1. Pt(111)–MgO(001) interface: ML-r2SCAN+rVV10 with HSE06 band edges Schottky barrier to the conduction band 4.45 eV
2. Cu2AlBSe4 [I-4]: ML-HSE06 predicted band gap 2.65 eV
3. Co(0001)–Sr-terminated SrMoO3(001) interface: ML-r2SCAN+rVV10 (remark: this method failed a lab check) W_sep 1.45 J/m^2
4. CeDyS3 [Pnma]: ML-r²SCAN effective mass of electrons 0.67 m_e
5. a-Te0.64Si0.32La0.04: ML-r2SCAN+rVV10 (remark: a learned potential made the glass) ΔE_f -0.05 eV/atom
6. Al0.1875Ga0.8125P0.5625Sb0.4375/In0.875Al0.125As0.8125Sb0.1875 on InAs(001): ML-HSE06 + spin-orbit coupling (remark: this method failed a lab check) E_v(Al0.1875Ga0.8125P0.5625Sb0.4375) - E_v(In0.875Al0.125As0.8125Sb0.1875) 0.21 eV
7. Lu2RhPt3As4 [P-4m2]: ML-r²SCAN predicted band gap 0.00 eV
8. Li4SiSb3 [Im-3m]: ML-PBEsol + spin-orbit coupling resistivity ρ at 300 K 22.5 micro-ohm cm
9. HgCdSi2As4 [I-4]: ML-r²SCAN high-frequency relative permittivity 13.6
10. Ca3In4Hg2O10 [P1]: ML-HSE06 predicted band gap 2.46 eV
11. Cu3Te2 [P4mm]: ML-r²SCAN predicted band gap 0.00 eV
12. Ca2ThB2O7 [P-3m1]: ML-r²SCAN hole effective mass m_p* 1.83 m_e
13. half-Heusler HoPdBi, lead substitutional on bismuth, optimal growth conditions for forming the defect: ML-r2SCAN with HSE06 band edges (remark: further charges may be stable) ΔH_f (E_F = E_VBM + E_g/2) -0.27 eV
14. Zn0.75Mg0.25Se/In0.3125Al0.625Ga0.0625As on GaAs(110): ML-HSE06 + spin-orbit coupling (remark: this method failed a lab check) E_c(In0.3125Al0.625Ga0.0625As) - E_c(Zn0.75Mg0.25Se) 0.10 eV
15. Si0.75Ge0.125Sn0.125/Al0.4375Ga0.5625As0.375P0.625 interface on a (001) Si0.75Ge0.25 substrate: ML-HSE06 + spin-orbit coupling (remark: this method failed a lab check) E_c(Al0.4375Ga0.5625As0.375P0.625) - E_c(Si0.75Ge0.125Sn0.125) 0.29 eV
16. CePtSi2 [Cmcm]: ML-r²SCAN resistivity ρ at 300 K 33.6 micro-ohm cm
17. Mg2CoAuN [P4/mmm]: ML-r²SCAN Drude plasma frequency 4.09 eV
18. CuY3Se4 [P2/c], (001) slab: ML-r2SCAN+rVV10 γ_surf 0.62 J/m^2
19. Li2Ga2Si [P-3m1], neutral silicon vacancy, at the Si-rich extreme: ML-r²SCAN ΔE_f 0.87 eV
20. Pd5Zn2In [I4/mmm]: ML-r²SCAN ΔH_f -0.53 eV/atom
21. InSnTe [R-3m], neutral Te vacancy, Te-rich: ML-r²SCAN ΔE_f 2.30 eV
22. MgZr7Sc2Ta7C15 [I4mm]: ML-r²SCAN resistivity ρ at 300 K 33.0 micro-ohm cm
23. CaAc2Mg2S3O3 [P21]: ML-DD-r2SCANH with spin-orbit coupling predicted band gap 4.81 eV
24. a-Ta0.86Ti0.14Ox: ML-r2SCAN+rVV10 (remark: a learned potential made the glass) dens. 7.11 g cm⁻³
25. Co/AlGaN2(10-10) stack: ML-r²SCAN specific interface energy γ_i 3.07 J/m^2
26. SrAu2Ga4 [P42/mnm]: ML-r2SCAN+rVV10 Drude plasma frequency 4.83 eV
27. TiB2(10-12) on Y2BiO2(001): ML-r2SCAN+rVV10 (remark: this method failed a lab check) W_sep 2.97 J/m^2
28. CaF2(111)/BaCu2Se2(001) heterojunction: ML-r2SCAN+rVV10 with HSE06 band edges E_v(CaF2) - E_v(BaCu2Se2) -5.41 eV
29. Pd2Te3 [Cmcm], Te migration by the vacancy mechanism, path: the easiest: ML-r2SCAN+rVV10 on a learned potential's paths migration barrier E_m 0.77 eV
30. carbon [P63/mmc], dilute Rh solute: ML-r2SCAN+rVV10 solution energy referenced to the solute's elemental chemical potential 5.53 eV
31. a-Te0.58Sb0.21Ge0.15Ga0.06: ML-r2SCAN+rVV10 (remark: a learned potential made the glass) ΔE_f -0.02 eV/atom
32. Ni(111)–BaF2(110) interface: ML-r2SCAN+rVV10 with HSE06 band edges Schottky barrier to the conduction band 3.72 eV